Properties predicted by machine learning for materials that may not exist (not simulated directly).

Compound & Symmetry & Method & Worst-axis resistivity scaling figure of merit ρ$_0$ × λ [×10⁻¹⁶ Ω m²] \\
\hline
Mg$_4$Sn$_3$Zn & #123 & ML-r²SCAN & 12.6 \\
Ir$_2$Rh$_3$Zr$_3$ & #189 & ML-r²SCAN & 19.5 \\